Sn$_{2}$GeP$_{6}$S$_{18}$ (Cc), Sn-site vacancy, in the growth that favours it most
functional: ML-r2SCAN+rVV10 with HSE06 band edges
remark: further charges may be stable
formation energy with the Fermi level at midgap: 1.3 eV

Cs$_{2}$Ni$_{3}$S$_{4}$ (P6$_{3}$/mmc), interstitial Na, in the growth that favours it most
functional: ML-r2SCAN+rVV10 with HSE06 band edges
remark: further charges may be stable
formation energy with the Fermi level at midgap: 1.6 eV